Estimates from a network trained on simulations for materials that may not exist (not first-principles results).

Sr-doped hcp-Co at 450 K by ML-DFT-r2SCAN -> intergranular segregation free energy -1.9 eV
O solute in Ni at 850 K by ML-DFT-r2SCAN -> intergranular segregation free energy -1.3 eV
S solute in Ta at 750 K by ML-DFT-r2SCAN -> intergranular segregation free energy -2.3 eV
Ti solute in Ni at 450 K by ML-DFT-r2SCAN -> intergranular segregation free energy -0.4 eV